Estimates, from a fitted model

ML-estimated band gap [electronvolts]:
Mg0.06Zn0.94Ga2O4 = 4.53
K₃Ti₀.₈Pt₁.₂O₆ = 2.26
Ba₁.₁Sr₀.₉ZnWO₆ (I4/m, #87) = 3.59
Cd₀.₈₉Mn₀.₁₁Se = 1.97
Ba₂LaTaO₆ = 4.48
CuFe0.98Mn0.02O2 = 1.30
Li₀.₇Co₀.₉₅Fe₀.₀₅O₂ = 1.13
ZnS₀.₀₄O₀.₉₆ = 3.18
ZnAg₀.₄Cu₁.₆SiS₄ = 2.99
Nd₃Sb₃Cu₂O₁₄ (R3̄m, #166) = 2.55
KMn₀.₀₅Cd₀.₉₅Cl₃ = 4.60
LaRhSe₃ = 0.61
La₂SbCl₃ = 1.54
InP0.93Sb0.07 = 1.19
In2SiS = 1.33
Sr1.6Ba0.4InSbO6 = 3.93
La₃Er₀.₇₅Lu₀.₂₅Se₆ = 1.36
H₉RhN₃I₃ = 1.93
Ce₄S₃NCl₃ = 2.62
K₂BaSnSe₄ = 2.55
Ga₀.₉₆In₀.₀₄As₀.₇₆Sb₀.₂₄ = 0.90
Cs₂Sn₃(SbTe₅)₂ = 0.75
Cr₃Sb₂Br₄O₄ = 1.72
AgGa₀.₄₁In₀.₅₉Te₂ = 1.11